MgS/Si0.84375Ge0.15625 on Si0.25Ge0.75(001)
functional: ML-HSE06 + SOC
remark: this method failed a lab check
hole barrier from the first layer into the second: -2.19 eV

junction between In₀.₅₆₂₅Al₀.₂₅Ga₀.₁₈₇₅As and ZnTe, coherently strained to (001)-oriented InP
functional: ML-HSE06 + SOC
remark: this method failed a lab check
hole barrier from the first layer into the second: -0.22 eV

junction between AlAs and ZnₓCd₁₋ₓSe (x = 0.6875), coherently strained to (001)-oriented GaAs
functional: ML-HSE06 + SOC
remark: this method failed a lab check
hole barrier from the first layer into the second: 0.35 eV

junction between InₓGa₁₋ₓAs (x = 0.1875) and Al₀.₅Ga₀.₅As₀.₅Sb₀.₅, coherently strained to (001)-oriented InP
functional: ML-HSE06 + SOC
remark: this method failed a lab check
hole barrier from the first layer into the second: -0.04 eV